Within ML-r²SCAN+rVV10, BaSr2I6 [C2/m] is found to have a CBM effective mass of 0.69 m_e.